Calculated results with some random noise added

approximate hybrid DFT (HSE06) predicts that the O(i) defect in monoclinic ZrO2 has a transition level ε(2+/0) measured from the VBM of 1.14 eV.
approximate hybrid DFT (HSE06) gives the Y(Hf)–Y(Hf) center in monoclinic HfO2 (remark: the host may rearrange around Y_Hf–Y_Hf(+1)) a transition level ε(+/0) measured from the VBM of 0.68 eV.
approximate hybrid DFT (HSE06) predicts that Al on Si's site next to Mg on Si's site in 4H-SiC (space group P63mc) has a transition level ε(-/2-) measured from the VBM of 0.73 eV.
approximate hybrid DFT (HSE06) gives the C(Ga)–S(N) center in hexagonal GaN (remark: the host may rearrange around C_Ga–S_N(0)) a transition level ε(+/0) measured from the VBM of 2.87 eV.
approximate hybrid DFT (HSE06) gives Mg on Cu's site next to Mg on Cu's site in Cu2O (space group Pn-3m) (remark: the host may rearrange around Mg_Cu–Mg_Cu(0)) a transition level ε(2+/0) measured from the VBM of 0.82 eV.
approximate hybrid DFT (HSE06) predicts that the Al(Hf)–Ti(Hf) center in Hf1 O4 Zr1 (space group Pc) (ordered arrangement of the alloy atoms) (remark: Al_Hf–Ti_Hf can rearrange into a lower defect) has a transition level ε(2-/3-) measured from the VBM of 5.54 eV.
approximate hybrid DFT (HSE06) predicts that the Ca(Al)–Zr(Al) center in wurtzite AlN has a transition level ε(0/-) measured from the VBM of 4.81 eV.
approximate hybrid DFT (HSE06) gives the Zn(In)–Zr(In) center in cubic In2O3 a transition level ε(+/0) measured from the VBM of 0.54 eV.